# Values estimated by a neural network for possibly hypothetical materials (not simulated directly)

We ran ML-r2SCAN with HSE06 band edges on the ZrNi2Ga/BAs(001) contact (remark: this method failed a lab check) and found that its Schottky barrier height for holes is 0.50 eV. We ran ML-r2SCAN+rVV10 shifted to the HSE06 gap on C24H32Br6N4Pb (P-1) and found that its refractive index at 589 nm is 1.94.